Machine-learning estimates, not calculations

zinc-blende SiGe [F-43m], hydrogen interstitial adjacent to a potassium atom occupying a germanium lattice site (H(i)–K(Ge)), long-range-ordered alloy
functional: ML-predicted DFT-HSE06
remark: shallow levels aren't counted
(−1/−2) defect level above the top of the valence band: 0.73 eV

wurtzite zinc monoxide [P6_3mc], chromium interstitial adjacent to a lithium atom occupying a zinc lattice site (Cr(i)–Li(Zn))
functional: estimated DFT-HSE06
binding energy Eb for (Li(Zn)–Cr(i))^{×} formed from Li(Zn)′ + Cr(i)^{•} (> 0 is attractive): 1.08 eV

rutile germanium(IV) oxide [P4_2/mnm], lithium interstitial adjacent to an antimony atom occupying a germanium lattice site (Li(i)–Sb(Ge))
functional: ML-estimated DFT-HSE06
binding energy Eb for (Sb(Ge)–Li(i))^{••} formed from Sb(Ge)^{•} + Li(i)^{•} (> 0 is attractive): -0.36 eV

monoclinic HfO2 [P21/c], Re on Hf's site next to Ti on Hf's site
functional: ML-DFT-HSE06
remark: shallow levels aren't counted
(−1/−2) defect level below the bottom of the conduction band: 0.66 eV